Estimated by a model fitted to DFT

estimated HSE06 run on wurtzite GaN (P63mc), complex of K at a Ga site and Li at a Ga site finished: binding energy for K_Ga(-1) + Li_Ga(-1) → K_Ga–Li_Ga(-2) = 0.94 eV
ML-HSE06 run on 4H-SiC (P63mc), N on C's site next to Te on C's site finished: stabilization energy of the pair in N_C(+1) + Te_C(0) → N_C–Te_C(+1) = 0.39 eV
surrogate HSE run on monoclinic hafnia (P21/c, no. 14), Ca substituting for Hf next to interstitial vanadium finished: pairing energy for Ca_Hf^0 + vanadium_i^3+ → (Ca_Hf-vanadium_i)^3+ (> 0 is attractive) = 0.42 eV
estimated HSE06 run on α-Al2O3 (R-3c), one Te atom in place of a host O atom in the first coordination shell of the Zn_Al substitutional defect finished: complex binding energy for total charge +3 = 2.56 eV